| Crystal | Space group | Method | B0 [GPa] |
|---|---|---|---|
| KAgTe3 | C2/c, #15 | ML-r2SCAN+rVV10 | 19.6 |